Please note that all values here are machine-learned estimates of the indicated method's results, not actual calculations or measurements. Some random noise has been added.

Question: For interstitial carbon held at a monovacancy with three Bi substituted in its first shell in Ge, what is the interstitial trapping energy (energy before capture minus energy after, neutral charge states throughout) in ML-HSE06? Answer: 0.9 eV.
With the ML-HSE06 functional, the pairing energy for neutral defects (isolated defects minus complex) for interstitial Ag next to interstitial S in zinc-blende SiGe (F-43m, an ordered alloy) works out to 0.81 eV.
For Pt on Si's site next to Y on Si's site in diamond cubic Si (Fd-3m), the ML-HSE06 binding energy of the complex (energy cost of separating the pair) for neutral defects is 1.7 eV.
Property: relaxed interfacial work of separation; system: Rh(111) on OsO2(101) with 5.1e14 atoms/cm² of nitrogen trapped beneath the film (remark: this method has passed no lab check, and failed one on pairs that react); ML-r2SCAN+rVV10 value: about 1.4 J/m^2.
Modelling tantalum at an interstitial site at the interface between amorphous Hf0.6Mg0.4O1.6 and Si(001) (remark: an idealized interface; a learned potential made the glass) with ML-r²SCAN, one finds that the segregation energy (energy change on moving the dopant from inside the semiconductor to its most stable interface site) is -0.04 eV.
